Q: What does ML-r²SCAN give for the (01-12) surface of FeZn (R-3m)?
A: The electron work function is 4.38 eV.

Task: estimate the ML-HSE06 result for K2S2O6 (P321).
Answer: high-frequency dielectric constant 2.17